{"compound": "triclinic Li₃Y₂BiS₆", "space_group": "P1̄", "method": "ML-r2SCAN+rVV10", "predicted band gap [eV]": 2.61}
{"compound": "Bi-II", "system": "single aluminum impurity atom", "method": "ML-r2SCAN+rVV10", "heat of solution from its element [eV]": 0.59}
{"compound": "Mg₂₈Ag₉As₄₃Te₂₀ glass", "method": "ML-r2SCAN with HSE06's shift", "remark": "a learned potential made the glass; this method failed a lab check", "predicted Tauc gap [eV]": 1.19}
{"compound": "monoclinic La₃In₃AsPt₄", "space_group": "Pm", "system": "neutral In vacancy, indium-rich environment", "method": "ML-r2SCAN+rVV10", "formation energy [eV]": 1.84}
{"compound": "54SiO₂-24.8Al₂O₃-21.2Ta₂O₅ glass (mol%)", "method": "ML-r²SCAN", "remark": "a learned potential made the glass", "formation energy [eV/atom]": -2.97}
{"compound": "tetragonal Ba₄Sc₂Te₂S₅", "space_group": "P4/mbm", "system": "pair of Ba_Sc and Sc_Ba antisite defects, charge: 0", "method": "ML-r2SCAN+rVV10", "energy to exchange two nearby atoms [eV]": 3.08}
{"compound": "MgZnSeS", "space_group": "R3m", "system": "Cu on Zn's site, in the growth that favours it most", "method": "ML-r2SCAN with HSE06 band edges", "remark": "further charges may be stable", "formation energy with Fermi level in mid gap [eV]": 0.19}
{"compound": "orthorhombic Ag₂Na₂GeSe₄", "space_group": "Ibam", "system": "(121) surface", "method": "ML-r2SCAN+rVV10", "ionization energy [eV]": 4.98}
{"compound": "Si₃₇Sb₁₄Te₄₉ glass", "method": "ML-r2SCAN+rVV10", "remark": "a learned potential made the glass", "formation energy [eV/atom]": 0.06}
{"compound": "half-Heusler YNiSb(110)/tetragonal CuInS₂(110) interface, coincidence cell 2", "method": "ML-r2SCAN+rVV10 with HSE06 band edges", "valence offset (film less substrate) [eV]": 0.76}
{"compound": "monolayer α-In2Se3 (octahedral In down) on As(0001)", "method": "ML-r2SCAN+rVV10", "unrelaxed work of separation [J/m²]": 0.29}
{"compound": "tetragonal Gd₄BeTe₂O₅", "space_group": "I4cm", "method": "an ML model of an optimally tuned hybrid with spin-orbit coupling", "predicted band gap [eV]": 2.51}